compound & symmetry & theory & predicted band gap [eV] \\
\hline
Li3TaS4 & I-43m & ML-HSE06 & 2.59 \\